Surrogate-model predictions

{"formula": "P-4m2 AlInP2(100) [zincblende (110)] on Fm-3m NaCl(100)", "xc": "estimated r2SCAN+rVV10", "ideal work of separation (W_sep) [J/m^2]": 0.42}
{"formula": "film of ZrSi (010) on Cs₂O (0001)", "xc": "estimated r2SCAN+rVV10", "remark": "this method failed a lab check: work of separation", "ideal work of separation (W_sep) [J/m^2]": 0.55}
{"formula": "Pm-3m TbZn(111) on P6/mmm BaAg5(0001)", "xc": "estimated r2SCAN+rVV10", "ideal work of separation (W_sep) [J/m^2]": 2.08}
{"formula": "film of tetragonal ZrO₂ (101) on SbI₃ (0001)", "xc": "estimated r2SCAN+rVV10", "ideal work of separation (W_sep) [J/m^2]": 0.41}
{"formula": "film of DyH₂ (111) on SrCaSi (001)", "xc": "estimated r2SCAN+rVV10", "remark": "this method failed a lab check: work of separation", "ideal work of separation (W_sep) [J/m^2]": 0.97}
{"formula": "film of TiB₂ (0001) on AlB2-type YSi₂ (11-20)", "xc": "estimated r2SCAN+rVV10", "ideal work of separation (W_sep) [J/m^2]": 3.46}
{"formula": "film of TiSi (210) on CdP₂ (010)", "xc": "estimated r2SCAN+rVV10", "remark": "this method failed a lab check: work of separation", "ideal work of separation (W_sep) [J/m^2]": 1.25}
{"formula": "I-4 Ti3Ge(101) on P21 HfZrO4(10-2) [ferroelectric hafnia (210)]", "xc": "estimated r2SCAN+rVV10", "remark": "this method failed a lab check: work of separation", "ideal work of separation (W_sep) [J/m^2]": 2.46}
{"formula": "Fm-3m CsF(110) on I-42d CuInSe2(110)", "xc": "estimated r2SCAN+rVV10", "ideal work of separation (W_sep) [J/m^2]": 0.66}
{"formula": "film of Ta₃Al₂C (100) on MgCu₂ (110)", "xc": "estimated r2SCAN+rVV10", "ideal work of separation (W_sep) [J/m^2]": 3.63}
{"formula": "film of Zr₅Te₄ (100) on YAlO₃ (100)", "xc": "estimated r2SCAN+rVV10", "remark": "this method failed a lab check: work of separation", "ideal work of separation (W_sep) [J/m^2]": 1.12}
{"formula": "film of CuBr (110) on ZnIn₂Se₄ (100)", "xc": "estimated r2SCAN+rVV10", "ideal work of separation (W_sep) [J/m^2]": 0.21}